Input parameters for VCuS2 (I-42d): ML-estimated hardness = 1.93 gigapascals
Input parameters for SmSbO4: ML-estimated hardness = 5.1 gigapascals
Input parameters for La2AlCo9: ML-estimated hardness = 4.43 gigapascals
Input parameters for LaP3S9: ML-estimated hardness = 1.43 gigapascals